Sn₂TaO₆ in C2 | ML-r²SCAN with spin–orbit coupling | coefficient α of the SOC-induced valence-band spin splitting 0.0823 eV Å